Estimated by a model fitted to DFT

When Pm-3m SrMg(100) on C2/m CuAl(001) is calculated with ML-estimated r2SCAN+rVV10, the work of separation W_sep is 2.31 J m⁻².
We ran ML-estimated r2SCAN+rVV10 on the Ag(111)/CaCO3(10−14) (calcite structure) interface (remark: this method failed a lab check: a work of adhesion's change between two substrates) and found that its work of separation W_sep is 0.53 J m⁻².
We ran ML-estimated r2SCAN+rVV10 on trigonal SiO2(01-11) covered by CuGaTe2(110) and found that its work of separation W_sep is 0.69 J m⁻².
We ran ML-estimated r2SCAN+rVV10 on OsP2(010) covered by Tl2O(0001) and found that its work of separation W_sep is 0.65 J m⁻².
When HfC(100) covered by β-W(110) is calculated with ML-estimated r2SCAN+rVV10, the work of separation W_sep is 3.58 J m⁻².
When Ta5B6(010) covered by Nb3B2(100) is calculated with ML-estimated r2SCAN+rVV10, the work of separation W_sep is 6.87 J m⁻².
When Hf5Ge3(10-10) covered by HfSi2(021) is calculated with ML-estimated r2SCAN+rVV10, the work of separation W_sep is 3.46 J m⁻².
We ran ML-estimated r2SCAN+rVV10 on CaO2(001) covered by ZrGe2(001) (remark: this method failed a lab check: work of separation) and found that its work of separation W_sep is 3.26 J m⁻².
When Fm-3m Pd(111) on Pnma SrIn2O4(001) is calculated with ML-estimated r2SCAN+rVV10 (remark: this method failed a lab check: work of separation), the work of separation W_sep is 1.63 J m⁻².
When YF3(101) covered by AgAuF4(112) is calculated with ML-estimated r2SCAN+rVV10, the work of separation W_sep is 0.56 J m⁻².
We ran ML-estimated r2SCAN+rVV10 on LiZnN(110) covered by SnO2(110) and found that its work of separation W_sep is 1.42 J m⁻².
When Li3N(10-10) covered by ScGe(010) is calculated with ML-estimated r2SCAN+rVV10 (remark: this method failed a lab check: work of separation), the work of separation W_sep is 1.74 J m⁻².
We ran ML-estimated r2SCAN+rVV10 on FeAs2(010) covered by Pb(100) (remark: this method failed a lab check: work of separation) and found that its work of separation W_sep is 0.96 J m⁻².
We ran ML-estimated r2SCAN+rVV10 on Li(111) covered by HfH2(112) and found that its work of separation W_sep is 1.56 J m⁻².
We ran ML-estimated r2SCAN+rVV10 on P4/mbm V3B2(201) on P63/m Nb3S4(10-10) and found that its work of separation W_sep is 2.41 J m⁻².
When Tl(10-11) covered by Ni3C(01-12) is calculated with ML-estimated r2SCAN+rVV10, the work of separation W_sep is 2.38 J m⁻².
We ran ML-estimated r2SCAN+rVV10 on Ta2AlC(0001) covered by Sn(100) and found that its work of separation W_sep is 3.28 J m⁻².
We ran ML-estimated r2SCAN+rVV10 on NdPdBi(110) covered by W2C(111) (remark: this method failed a lab check: work of separation) and found that its work of separation W_sep is 2.72 J m⁻².
We ran ML-estimated r2SCAN+rVV10 on Ba4Ta2O9(10-10) covered by CrSBr(001) and found that its work of separation W_sep is 0.23 J m⁻².
When Ta(111) covered by TaIr3(100) is calculated with ML-estimated r2SCAN+rVV10, the work of separation W_sep is 5.68 J m⁻².
We ran ML-estimated r2SCAN+rVV10 on Mg(10-11) covered by AuSn4(001) and found that its work of separation W_sep is 1.33 J m⁻².
We ran ML-estimated r2SCAN+rVV10 on P6/mmm MgB2(10-10) on Fm-3m Rb2PtCl6(111) (remark: this method failed a lab check: work of separation) and found that its work of separation W_sep is 1.28 J m⁻².
We ran ML-estimated r2SCAN+rVV10 on ZrS3(001) covered by Cu3VS4(110) and found that its work of separation W_sep is 0.58 J m⁻².
We ran ML-estimated r2SCAN+rVV10 on tetragonal YSi2(103) covered by HoS(100) and found that its work of separation W_sep is 1.19 J m⁻².
We ran ML-estimated r2SCAN+rVV10 on SrAgP(0001) covered by Cu(111) (remark: this method failed a lab check: work of separation) and found that its work of separation W_sep is 1.71 J m⁻².
We ran ML-estimated r2SCAN+rVV10 on V(110) covered by Ti8C5(01-12) and found that its work of separation W_sep is 4.16 J m⁻².
We ran ML-estimated r2SCAN+rVV10 on K(100) covered by RuB2(110) and found that its work of separation W_sep is 1.35 J m⁻².
When the Nb(110)/GeO2(101) (rutile structure) interface is calculated with ML-estimated r2SCAN+rVV10 (remark: this method failed a lab check: a work of adhesion's change between two substrates), the work of separation W_sep is 4.52 J m⁻².
When Im-3m V(110) on Pnma LaYO3(001) is calculated with ML-estimated r2SCAN+rVV10 (remark: this method failed a lab check: work of separation), the work of separation W_sep is 2.47 J m⁻².
We ran ML-estimated r2SCAN+rVV10 on NbAs(001) covered by cubic La(111) and found that its work of separation W_sep is 3.38 J m⁻².
When SrWO4(112) covered by YF3(101) is calculated with ML-estimated r2SCAN+rVV10, the work of separation W_sep is 1.1 J m⁻².
We ran ML-estimated r2SCAN+rVV10 on P21/c Pt5Se4(001) on P4/mmm MnGa(001) and found that its work of separation W_sep is 2.56 J m⁻².